Compound	Symmetry	Case	Theory	Remark	Result
CdSnS2	R-3m	(10-11) surface	ML-r2SCAN+rVV10	-	surface energy 0.4 J m-2
triclinic Na2CeMg3Tl2Cl18	P-1	-	ML-DFT-HSE06	-	optical permittivity ε_opt 3.1
bilayer MgAl2Te4	-	-	ML-r2SCAN+rVV10	this method failed a lab check	work of adhesion 0.23 J m-2
orthorhombic PtPr2PdO7	Imma	neutral O vacancy defect, O-rich	ML-DFT-r2SCAN	-	formation energy E_f 2.3 eV
amorphous Fe–B–C alloy (88 at.% Fe, 8 at.% B and 4 at.% C)	-	-	ML-DFT-r2SCAN	a learned potential made the glass	mass density 7.5 g/cm3
Sr0.5Pb0.5TiO3/SrSnO3 heterojunction grown on K0.5Ag0.5TaO3(001)	-	-	an ML model of a dielectric-dependent hybrid + spin-orbit coupling	this method failed a lab check	barrier height for holes going from Sr0.5Pb0.5TiO3 to SrSnO3 1.7 eV
tetragonal Sc5O4	I4/m	-	ML-DFT-r2SCAN	-	predicted band gap 0.0 eV
cubic ScCuSn	Fm-3m	-	ML-DFT-r2SCAN	-	predicted band gap 0.0 eV
NaGaN2H6	P21/c	-	ML-DFT-r2SCAN	-	optical permittivity ε_opt 2.6
tetragonal SnGe3Te3S(1 0 0)	P-4m2	-	ML-r2SCAN+rVV10	-	surface energy 0.3 J m-2
solid solution of phosphorus in nickel at a temperature of 800 K	-	-	ML-DFT-r2SCAN	-	segregation free energy at grain boundaries (ΔF_seg) -1.0 eV
amorphous SiO2/HfO2 with a mixed-oxide dipole layer (75% Tb, 25% Eu)	-	-	ML-DFT-r2SCAN	a learned potential made the glass; this method failed a lab check; the HfO2 is largely crystalline	ΔVt -0.42 V